{"formula": "CoAlP₂ (112) surface", "sg": "P4̄m2, no. 115", "case": "from the bulk band edges", "xc": "ML-DFT-r2SCAN", "ionization energy [eV]": 5.41}
{"formula": "PbTlHgS₂", "sg": "P222₁, no. 17", "xc": "ML-r2SCAN+rVV10", "mean electron mass [m_e]": 0.42}